Learned estimates of DFT results for known or invented materials (not simulated directly):

When TaMoN (001) [P4/nmm] deposited on CuInS2 (110) [I-42d] is calculated with ML-r²SCAN+rVV10 (remark: this method failed a lab check), the ideal work of separation is 1.2 J m-2.
We ran ML-r²SCAN+rVV10 with HSE06 band edges on P-3m1 Mg3Nb6O11(0001) on I4/mmm CaO2(001) and found that its VBO (Mg3Nb6O11 − CaO2) is 2.0 eV.
We ran ML-r²SCAN on a (1-11)-oriented surface of triclinic Au5Cr2Ta10La3 (P1, No. 1) and found that its work function φ is 3.6 eV.
When GaP (110) [F-43m] deposited on Sm2WO6 (100) [C2/c], coincidence cell 2 is calculated with ML-r²SCAN+rVV10 (remark: this method failed a lab check), the ideal work of separation is 0.8 J m-2.
We ran ML-r²SCAN on a (110)-oriented surface of orthorhombic Ni6GeO8 (Cmcm, No. 63) and found that its specific surface energy is 1.5 J m-2.
We ran ML-HSE06+SOC on the In0.3125Ga0.6875As/In0.25Ga0.75P0.125Sb0.875 heterojunction, pseudomorphic on GaAs(001) (remark: this method failed a lab check) and found that its VBO (In0.3125Ga0.6875As − In0.25Ga0.75P0.125Sb0.875) is -1.0 eV.
We ran ML-r²SCAN on a learned potential's paths on Ca vacancy migration in triclinic Ta2Ca5C3O17 (P-1, No. 2) (ion charge: 2, path: the easiest) and found that its barrier height for migration is 1.2 eV.
When tetragonal PdCo5ScMg (P4/mmm, No. 123) is calculated with ML-r²SCAN, the shear modulus G is 57 GPa.
When melt-quenched amorphous Ge0.24Te0.13Se0.63 is calculated with ML-r²SCAN+rVV10 (remark: a learned potential made the glass), the E is 14 GPa.
When the (0001) surface of Pb3Fe2(PO4)4 (P31m) (from the bulk band edges) is calculated with ML-r²SCAN+U, the ionisation energy is 5.9 eV.
We ran ML-r²SCAN+rVV10 on melt-quenched amorphous Si0.56Sr0.32Mg0.12O1.56 (remark: a learned potential made the glass) and found that its E is 68 GPa.
We ran ML-r²SCAN with HSE06 band edges on interstitial O in NdSc(BO3)2 (R-3) (in the growth that favours it most) (remark: further charges may be stable) and found that its midgap formation energy is 0.7 eV.
We ran ML-r²SCAN+rVV10 on orthorhombic Bi2Sn2Ca5 (Cmce, No. 64) and found that its intraband plasma frequency is 1.5 eV.
We ran ML-PBEsol+U on Sc2Sb2Te3PtS4 (P21) (remark: without LO-TO splitting) and found that its highest Γ-point phonon frequency is 336 cm⁻¹.
We ran ML-r²SCAN on melt-quenched amorphous Ta–B–C (60 at.% Ta, 30 at.% B and 10 at.% C) (remark: a learned potential made the glass) and found that its density is 14.1 g/cm^3.
When tetragonal NbRhO4 (I4_1/amd, No. 141) is calculated with ML-DD-RSH-CAM, the predicted energy gap is 2.8 eV.